Estimates for ideal, clean interfaces

| crystal | functional | remark | separation work [J m⁻²] |
|---|---|---|---|
| cubic LaCd(110) on a rhombohedral PtTe(0001) substrate | ML-r²SCAN+rVV10 | - | 1.66 |
| monoclinic Co2Al9(001) on a cubic silver bromide (100) substrate | ML-r²SCAN+rVV10 | this method failed a lab check: work of separation | 1.19 |
| tetragonal Hf2Ge(101) on a hexagonal cadmium sulfide (10-10) substrate | ML-r²SCAN+rVV10 | this method failed a lab check: work of separation | 1.58 |
| P-3m1 MgI2(01-11) on P42/mbc SeO2(100) | ML-r²SCAN+rVV10 | - | 0.3 |
| tetragonal SrNb4O6(001) on a tetragonal dicobalt boride (110) substrate | ML-r²SCAN+rVV10 | - | 1.91 |
| orthorhombic Y3Ge5(010) on a CrB-type tantalum monoboride (111) substrate | ML-r²SCAN+rVV10 | - | 2.68 |
| fcc gold(111) on a tetragonal bismuth oxybromide (001) substrate | ML-r²SCAN+rVV10 | this method failed a lab check: work of separation | 0.38 |
| I4/mcm Mo5Si3(101) on Fm-3m Pb(111) | ML-r²SCAN+rVV10 | - | 2.05 |
| tetragonal silver indium sulfide (101) on a rhombohedral sodium yttrium sulfide (0001) substrate | ML-r²SCAN+rVV10 | - | 0.43 |
| monoclinic lanthanum niobate (010) on a trigonal ThCu2P2(10-11) substrate | ML-r²SCAN+rVV10 | - | 0.99 |
| cubic lutetium titanate (110) on a tetragonal barium titanate (100) substrate | ML-r²SCAN+rVV10 | - | 1.18 |
| Cmcm YGe3(010) on P63/mmc Pt2Si3(0001) | ML-r²SCAN+rVV10 | - | 2.68 |